Estimates, from a fitted model

Each compound, then its ML-estimated band-gap energy [eV]
Ca<sub>3</sub>TeO<sub>6</sub> = 4.2
Hg<sub>6</sub>Se<sub>5</sub>Cl<sub>2</sub> = 1.9
CaYSi4N7 = 4.8
As2CrIn3Se7 = 1.1
Cd<sub>3</sub>S<sub>10</sub>Se<sub>3</sub> = 2.3
Sr3Y(PO4)3 = 7.3
Cs<sub>2</sub>SiP<sub>2</sub>Se<sub>6</sub> = 2.1
Sr<sub>2</sub>Cu<sub>3</sub>B<sub>4</sub>O<sub>11</sub> (P2/c) = 2.5
K<sub>0.98</sub>Rb<sub>0.02</sub>EuW<sub>2</sub>O<sub>8</sub> = 4.0
Sr<sub>3</sub>Ce<sub>6</sub>HfS<sub>14</sub> = 1.8
Rb<sub>2</sub>NaPrTl<sub>2</sub>O<sub>4</sub> = 2.5
Cu3NbS3.3Se0.7 = 2.4
LaP<sub>0.03</sub>As<sub>0.97</sub> = 0.39
Cs<sub>2</sub>LiDyCl<sub>6</sub> = 7.4
La<sub>3</sub>TlGeSe<sub>7</sub> = 1.9
Te<sub>2</sub>Cu<sub>0.17</sub>Ag<sub>0.83</sub>In = 0.9